Machine-learning estimates, not calculations

ML-estimated HSE06 gives Na on the Hf sublattice as a nearest neighbour of a single H interstitial in polar orthorhombic HfO2 (remark: shallow levels aren't counted) a ε(+2/+1) − E_V of 0.5 eV.
ML-predicted HSE06 predicts that a complex of Si on the O site and Zr in place of one Ga atom in β-Ga2O3 (space group C2/m) (remark: shallow levels aren't counted) has a location of ε(+5/+3) above the valence band edge of 1.87 eV.
surrogate HSE06 gives Cl on O's site next to Fe on Al's site in alpha-Al2O3 (remark: shallow levels aren't counted) a ε(+2/+1) referenced to the valence band edge of 0.74 eV.
ML-HSE06 gives a nearest-neighbor pair of a F atom at an interstitial site and an Al_Si substitution in 3C-SiC (space group F-43m) (remark: shallow levels aren't counted) a thermodynamic 0/-2 level above the valence band of 1.48 eV.
ML-estimated HSE06 predicts that a single Cu atom replacing Zr adjacent to Lu substituting for Zr in HfZrO4 (space group Pc) (an ordered alloy) (remark: shallow levels aren't counted) has a -1/-2 thermodynamic level (from VBM) of 1.39 eV.